# Surrogate-model predictions for materials that may not exist (not simulated directly)

According to ML-r2SCAN, Ta3Ru4Ge in R-3m has an energy width ΔE of the hyperbolic window of 0.000 eV. At the ML-r2SCAN+U and HSE06 level, MgMnFe2O6 in R3 shows a highest polar LO phonon frequency of 712 cm⁻¹. At the ML-r2SCAN with HSE06 band edges level, C replacing As in Ca3Ge2As4 in P2_1/c (growth conditions most conducive to defect formation) (remark: further charges may be stable) shows a formation energy in the -1 charge state with the Fermi level at the valence band maximum of 2.97 eV. According to ML-r2SCAN+rVV10 shifted to the HSE06 gap, CaYAgTe2S in Cmcm has a 589 nm birefringence of 0.144.